Estimates, from a fitted model

# ML-estimated lattice constant c [nm]
Ba₃IrMgO₆ (R3̄c, No. 167) is 1.175
LaV0.03Ti0.97AgO4 (P4/nmm) is 1.372
CuTaC2 (R-3m) is 1.251
Ag₅O₂Y (I4/mmm, No. 139) is 1.084
SmP2GdO8 (I41/amd) is 0.727
NaY₀.₈₅Er₀.₁₅O₂ (I4₁/amd, No. 141) is 1.285
RbGdTe2 (R-3m) is 2.599
BaMo₀.₄W₀.₆O₄ (I4₁/a, No. 88) is 1.363
B₂Fe₂Gd (I4/mmm, No. 139) is 1.015
ZrCl₂.₆₃₅Te₀.₄₆₅ (P6₃/mcm, No. 193) is 0.980
ClCsCu₅S₁₀V₂ (P3̄, No. 147) is 0.931
Ca₄Sb₃ (R3c, No. 161) is 1.351
CsLaTe₂ (R3̄m, No. 166) is 2.836
GaY₂Zn₂ (P4/mbm, No. 127) is 0.3967
BaCoGaS₄ (I4/mmm, No. 139) is 0.862
Ga2Mo (P63/mmc) is 0.611